Output of a DFT surrogate:

formula	symmetry	case	theory	E$_{sol}$ relative to the pure solute element [eV]
B	Im-3m	dilute Ga solute	ML-r²SCAN	2.1